Estimates from a network trained on simulations for possibly hypothetical materials (not calculations).

[ML-DFT-r2SCAN] Ca3B2N4 (#17): polaron binding energy for holes = 249 meV
[ML-r2SCAN+rVV10 and r2SCAN] Ru6H15BrN3NaO3 (P31c): electron effective mass including polaronic renormalisation = 2.83 mₑ
[ML-GW (G₀W₀@r2SCAN)] AlF3 (#1): predicted min. direct gap = 9.52 eV
[ML-DFT-r2SCAN] MnNa6KO6 (#166): mean-field ordering temperature = 14.9 K
[ML-DFT-r2SCAN] Ga3Ni5 (#119): N(EF) = 0.461 per eV per atom
[ML-r2SCAN with spin–orbit coupling] Ag6Hf3Ge3S5O10 (#5): k-linear conduction-band spin-splitting coefficient = 0.0790 eV Å
[ML-DFT-r2SCAN] NbTa2RbSe2O12 (#146): 33 component of the elastic stiffness tensor in Voigt notation = 51 GPa
[ML-DFT-r2SCAN] YRhH2 (Pnma) (remark: probably metallic, and in good metals electrons carry most of the heat): κ_min = 1.18 W/(m K)
[ML-DFT-r2SCAN] MoCoMn6 (#6): spin polarization of the current = 1 %
[ML-r2SCAN+rVV10 with HSE06 band edges] ordered Sn0.125Ge0.875Te (#160), substitutional iron impurity at the germanium site (FeGe) (remark: further charges may be stable): (-1/0) defect level below the bottom of the conduction band = 0.22 eV
[ML-r2SCAN+rVV10] RuHfCu2S5 (#14): reflectance dip wavelength = 513 nm
[ML-DFT-r2SCAN] VDy2Ge (#38) (remark: 4f moments left out): energy of the lowest non-ferromagnetic order relative to the ferromagnetic state = -85 meV per magnetic atom